Estimates for ideal, clean interfaces

| Formula | Method | Remark | Ideal work of separation (W_sep) [J/m^2] |
|---|---|---|---|
| Cmcm ZrSi2(010) on Pnma ZrGe(010) | ML-predicted r2SCAN+rVV10 | - | 2.94 |
| Cd(10-10) [P6₃/mmc] on a CaZrO₃(010) [Pnma] substrate | ML-predicted r2SCAN+rVV10 | this method failed a lab check: work of separation | 0.83 |
| YRh₂(100) [Fd-3m] on a ZnAl₂Te₄(100) [I-4] substrate | ML-predicted r2SCAN+rVV10 | this method failed a lab check: work of separation | 2.09 |
| Fm-3m Cu(100) on Fd-3m LiGa(111) | ML-predicted r2SCAN+rVV10 | - | 1.71 |
| Cr₂AlC(0001) [P6₃/mmc] on a Ca₄Sb₂O(001) [I4/mmm] substrate | ML-predicted r2SCAN+rVV10 | this method failed a lab check: work of separation | 1.69 |
| Ta₂N(11-2-1) [P-31m] on a CaGeN₂(101) [I-42d] substrate | ML-predicted r2SCAN+rVV10 | this method failed a lab check: work of separation | 2.5 |
| TiH₂(101) [I4/mmm] on a TeO₃(01-12) [R-3c] substrate | ML-predicted r2SCAN+rVV10 | this method failed a lab check: work of separation | 5.54 |
| W(100) [Im-3m] on a MoB(001) [I4₁/amd] substrate | ML-predicted r2SCAN+rVV10 | - | 6.31 |
| Cu(100) [Fm-3m] on a RuTe₂(100) [Pa-3] substrate | ML-predicted r2SCAN+rVV10 | this method failed a lab check: work of separation | 1.63 |
| Zr₅Ge₃(10-10) [P6₃/mcm] on a La₂Si₂O₇(011) [P2₁/c] substrate | ML-predicted r2SCAN+rVV10 | this method failed a lab check: work of separation | 1.65 |
| BeTe(100) [F-43m] on a CaS(100) [Fm-3m] substrate | ML-predicted r2SCAN+rVV10 | - | 0.94 |
| Mg(10-11) [P6₃/mmc] on a Sr(0001) [P6₃/mmc] substrate | ML-predicted r2SCAN+rVV10 | - | 1.12 |